ML estimates for possibly hypothetical materials (not first-principles results):

According to ML-hybrid DFT (HSE06), a H interstitial in monoclinic Sc2S3 (scandium sesquisulfide) (C2/m) (remark: further charges may be stable) has a transition level above valence band (+1/0) of 1.92 eV.
According to ML-hybrid DFT (HSE06), an In-for-Hg substitution in tetragonal ZnCdHg2S4 (I-42m) (remark: further charges may be stable) has a transition level above valence band (+1/0) of 1.37 eV.
According to ML-DD-RSH-CAM, interstitial Te in orthorhombic Ca2OTe (Cmcm) (remark: further charges may be stable) has a transition level above valence band (+1/0) of 0.84 eV.
At the ML-hybrid DFT (HSE06) level, interstitial Li in MoO3 (P21/m) (remark: further charges may be stable) shows a transition level above valence band (+1/0) of 2.87 eV.
According to ML-r2SCAN with HSE06 band edges, La on Ca's site in CaBa3SiN4 (I41/a) (remark: further charges may be stable) has a transition level above valence band (+1/0) of 2.19 eV.
According to ML-DD-RSH-CAM, interstitial H in YTa2AsO9 (R-3) (remark: further charges may be stable) has a transition level above valence band (+1/0) of 5.34 eV.
At the ML-hybrid DFT (HSE06) level, a B-for-Si substitution in monoclinic NbTaSi2N6 (Pm) (remark: further charges may be stable) shows a transition level above valence band (+1/0) of 0.21 eV.
At the ML-r2SCAN+rVV10 with HSE06 band edges level, a Dy-for-Sr substitution in monoclinic ordered Sr3As0.5P1.5 (P2_1/c) (remark: further charges may be stable; 4f levels left out) shows a transition level above valence band (+1/0) of 1.63 eV.